Compound & Symmetry & Theory & Interband contribution to ε_2 at 0.75 eV \\
\hline
Co5Ni3Pt7 & I4mm & ML-r2SCAN meta-GGA & 63 \\
Ca24Si3Ir14Pt6Rh6 & P-3m1 & ML-r2SCAN meta-GGA & 42 \\
Mn5In & P4/mmm & ML-r2SCAN meta-GGA & 38 \\
Al3InZn2 & P4/mmm & ML-r2SCAN meta-GGA & 79 \\
LaPtZn2 & Cmcm & ML-r2SCAN meta-GGA & 41 \\
Mg2Be3Si & R-3m & ML-r2SCAN meta-GGA & 42 \\
FeCrC2 & R-3m & ML-r2SCAN meta-GGA & 38 \\
Ir3PdZn4 & R-3m & ML-r2SCAN meta-GGA & 25 \\